Machine-learning estimates, not calculations

Re (0001)/V-terminated V₂AlC (0001) stack
functional: estimated r²SCAN+rVV10
remark: this method has passed no lab check, and failed one on pairs that react
ideal work of separation: 5.76 J m⁻²